Properties predicted by machine learning for materials that may not exist (not calculations).

Within ML-HSE06, MgCa2CrN4 in Pmn21 is found to have a predicted band gap of 2.67 eV.

Ca7CdMg16Sb16 in P3m1 was studied in ML-HSEsol, where its predicted band gap equals 1.07 eV.

Within ML-HSE06, Al6Zn15Ga4Ge15As40 in I-43m is found to have a predicted band gap of 1.11 eV.

Within ML-HSE06, Zr2TiO6 in Fddd is found to have a predicted band gap of 4.77 eV.